Surrogate-model predictions

P6$_3$/mmc vanadium aluminum carbide (0001) on top of Cmc2$_1$ tungsten diphosphide (021) | estimated r²SCAN+rVV10 | W$_{sep}$: 3.84 J/m2
P6$_3$/mmc beryllium(10-11) on top of P-3m1 magnesium antimonide (01-11) | estimated r²SCAN+rVV10 (remark: this method failed a lab check: work of separation) | W$_{sep}$: 1.1 J/m2
I4/mmm Y2BiO2(101) on Fd-3m ZnAl2S4(110) | estimated r²SCAN+rVV10 (remark: this method failed a lab check: work of separation) | W$_{sep}$: 1.27 J/m2
Pm-3m PdCu3(111) on I-42d CuInTe2(001) | estimated r²SCAN+rVV10 (remark: this method failed a lab check: work of separation) | W$_{sep}$: 1.74 J/m2
P6$_3$/mmc rhodium monotelluride (10-10) on top of Pnma ZrPtGe(001) | estimated r²SCAN+rVV10 | W$_{sep}$: 1.5 J/m2
Fm-3m neodymium monoselenide (100) on top of Cmcm scandium monogermanide (111) | estimated r²SCAN+rVV10 | W$_{sep}$: 1.32 J/m2
Fm-3m iridium(110) on top of P2$_1$/c tricalcium tungstate (010) | estimated r²SCAN+rVV10 (remark: this method failed a lab check: work of separation) | W$_{sep}$: 2 J/m2
F-43m AlAs(100) on I-4 ZnAl2Se4(001) | estimated r²SCAN+rVV10 | W$_{sep}$: 2.07 J/m2
Fm-3m PtSn$_2$(110) on top of Pm-3m potassium magnesium fluoride (110) | estimated r²SCAN+rVV10 (remark: this method failed a lab check: work of separation) | W$_{sep}$: 0.35 J/m2
Im-3m tungsten(100) on top of R-3m copper indium oxide (01-12) | estimated r²SCAN+rVV10 (remark: this method failed a lab check: work of separation) | W$_{sep}$: 2.86 J/m2
osmium(0001)/N-ended Ti$_3$AlN(001) interface | estimated r²SCAN+rVV10 (remark: this method has passed no lab check, and failed one on pairs that react) | W$_{sep}$: 4.49 J/m2
I41/a BaMoO4(001) on P4mm PbTiO3(100) | estimated r²SCAN+rVV10 | W$_{sep}$: 1.22 J/m2
Pnma distrontium germanide (100) on top of Fd-3m zinc thioaluminate (100) | estimated r²SCAN+rVV10 | W$_{sep}$: 1.35 J/m2
P4$_2$/nmc Nb$_4$O$_5$(201) on top of R-3m bismuth(0001) | estimated r²SCAN+rVV10 | W$_{sep}$: 0.72 J/m2
P-6m2 zirconium monotelluride (11-20) on top of Pnma LaAsTe(001) | estimated r²SCAN+rVV10 (remark: this method failed a lab check: work of separation) | W$_{sep}$: 0.89 J/m2
Pm-3m scandium trialuminide (100) on top of P-3m1 CaZn$_2$As$_2$(10-11) | estimated r²SCAN+rVV10 (remark: this method failed a lab check: work of separation) | W$_{sep}$: 1.23 J/m2